Approximate values: calculated results with some random noise added.

Evaluating the metastable transition level above valence band (-2/-3) for the N_i defect in wurtzite AlN (P63mc) with approximate DFT (r2SCAN) gives about 3.7 eV.
Going by approximate hybrid DFT (HSE06), the metastable transition level above valence band (+1/0) for the Hf_Zr-H_i complex in m-ZrO2 should be about 4.9 eV.
We consider the Vac_O-H_i complex in tetragonal ZrSiO4 (I41/amd), for which the approximate hybrid DFT (HSE06) metastable transition level above valence band (0/-1) is about 4.94 eV.
Approximate PBE0 metastable transition level above valence band (-2/-3) for the F_O-F_O complex in zircon-type HfSiO4 (remark: the host may rearrange around F_O–F_O(-2)): about 7.06 eV.
[approximate DFT (r2SCAN)] The metastable transition level above valence band (-1/-2) for interstitial O next to interstitial O in cubic Y2O3 (Ia-3) is 0.9 eV.
For the metastable transition level above valence band (0/-1) for the Sc_Ga-Ga_i complex in wurtzite GaN (remark: the host may rearrange around Sc_Ga–Ga_i(0); the host may rearrange around Sc_Ga–Ga_i(-1)), the approximate hybrid DFT (HSE06) value is about 2.7 eV.
Within the approximate hybrid DFT (HSE06) approximation, the metastable transition level above valence band (+2/+1) for the C_O-Ga_Al complex in α-Al2O3 takes the value about 3.1 eV.
The metastable transition level above valence band (+4/+3) that approximate DFT (r2SCAN) assigns to C on O's site next to W on Hf's site in monoclinic HfO2 (P21/c) (remark: the host may rearrange around C_O–W_Hf(+4); C_O–W_Hf can rearrange into a lower defect) is 1.45 eV.
For a system consisting of the Te_P-Vac_P complex in cubic GaP (remark: Te_P–v_P can rearrange into a lower defect), the approximate hybrid DFT (HSE06) metastable transition level above valence band (+2/+1) is about 0.9 eV.
